ML-r2SCAN with HSE06 band edges gives antisite Nb on the Sr sublattice (Nb_{Sr}) in Nb₂O₉Sr₄ (space group P2₁/c) (remark: further charges may be stable) a (+/0) level relative to the valence band maximum of 4.2 eV. ML-HSE06 hybrid DFT gives the As self-interstitial (Asᵢ) in AsIn₂P (space group R3m) (remark: further charges may be stable) a (+/0) level relative to the valence band maximum of 0.7 eV. ML-r2SCAN with HSE06 band edges gives vanadium at the Zn position in MgS₂Zn (space group P4̄m2) (remark: further charges may be stable) a (+/0) level relative to the valence band maximum of 2.2 eV. ML-r2SCAN+rVV10 with HSE06 band edges gives Te on As's site in InAsO4 (space group I-4) (remark: further charges may be stable) a (+/0) level relative to the valence band maximum of 3.7 eV. ML-HSE06 hybrid DFT gives Si at the Al position (Si_{Al}) in aluminium molybdate (space group Pbcn) (remark: further charges may be stable) a (+/0) level relative to the valence band maximum of 4.0 eV. ML-HSE06 hybrid DFT predicts that the Ho interstitial (Hoᵢ) in AlAuTe₂ (space group Ibam) (remark: further charges may be stable; 4f levels left out) has a (+/0) level relative to the valence band maximum of 1.4 eV. ML-HSE06 hybrid DFT gives antisite Ni on the S sublattice (Ni_{S}) in GeNiS₃ (space group Amm2) (remark: further charges may be stable) a (+/0) level relative to the valence band maximum of 0.7 eV. ML-r2SCAN+rVV10 with HSE06 band edges gives Ga at the Zn position (Ga_{Zn}) in Se₂TeZn₃ (space group Cc) (remark: further charges may be stable) a (+/0) level relative to the valence band maximum of 2.2 eV. ML-HSE06 hybrid DFT predicts that the P self-interstitial (Pᵢ) in Ca₅GeP₂ (space group P2₁/c) (remark: further charges may be stable) has a (+/0) level relative to the valence band maximum of 0.3 eV. ML-DD-RSH-CAM gives Y at the Cd position (Y_{Cd}) in cadmium(II) selenide (space group P6₃mc) (remark: further charges may be stable) a (+/0) level relative to the valence band maximum of 2.1 eV. ML-r2SCAN with HSE06 band edges predicts that the Te self-interstitial (Teᵢ) in LaO₂TeY (space group I4mm) (remark: further charges may be stable) has a (+/0) level relative to the valence band maximum of 0.6 eV. ML-r2SCAN with HSE06 band edges predicts that O on In's site in Hf3In8Te3O12 (space group Cm) (remark: further charges may be stable) has a (+/0) level relative to the valence band maximum of 0.4 eV. ML-r2SCAN+rVV10 with HSE06 band edges predicts that Br on Te's site in Cd2Al2Te6 (space group P21/c) (remark: further charges may be stable) has a (+/0) level relative to the valence band maximum of 1.2 eV. ML-HSE06 hybrid DFT gives F at the S position (F_{S}) in CsS₈Tb₅ (space group C2/m) (remark: further charges may be stable; 4f levels left out) a (+/0) level relative to the valence band maximum of 2.8 eV. ML-HSE06 hybrid DFT gives N on P's site in Sr3P4 (space group Fdd2) (remark: further charges may be stable) a (+/0) level relative to the valence band maximum of 0.4 eV. ML-r2SCAN+rVV10 with HSE06 band edges gives the S self-interstitial (Sᵢ) in K₂NaS₄Sb (space group Pnn2) (remark: further charges may be stable) a (+/0) level relative to the valence band maximum of 0.6 eV. ML-r2SCAN with HSE06 band edges predicts that Mg at the Na position (Mg_{Na}) in AgNa₃O₂ (space group Ibam) (remark: further charges may be stable) has a (+/0) level relative to the valence band maximum of 2.0 eV. ML-r2SCAN with HSE06 band edges gives antisite Sn on the K sublattice (Sn_{K}) in K₂Se₃Sn₂ (space group P2₁3) (remark: further charges may be stable) a (+/0) level relative to the valence band maximum of 1.2 eV. ML-HSE06 hybrid DFT gives Sb at the Se position (Sb_{Se}) in Rb₂Se₂ (space group P6̄2m) (remark: further charges may be stable) a (+/0) level relative to the valence band maximum of 0.8 eV. ML-r2SCAN with HSE06 band edges gives the O self-interstitial (Oᵢ) in Hf₉Ti₃H₁₂C₁₀O₂₈ (space group P2₁/c) (remark: further charges may be stable) a (+/0) level relative to the valence band maximum of 0.6 eV. ML-HSE06 hybrid DFT predicts that antisite Ga on the In sublattice (Ga_{In}) in AuGaIn₂O₅ (space group P6̄m2) (remark: further charges may be stable) has a (+/0) level relative to the valence band maximum of 0.0 eV. ML-r2SCAN with HSE06 band edges predicts that V on Zn's site in ZnTa2O6 (space group P42/mnm) (remark: further charges may be stable) has a (+/0) level relative to the valence band maximum of 3.3 eV. ML-r2SCAN+rVV10 with HSE06 band edges gives Cr on Cu's site in Cu2HgSiTe3Se (space group Cm) (remark: further charges may be stable) a (+/0) level relative to the valence band maximum of 0.4 eV. ML-r2SCAN with HSE06 band edges predicts that P on Sn's site in SnO2 (space group P42/mnm) (remark: further charges may be stable) has a (+/0) level relative to the valence band maximum of 2.8 eV.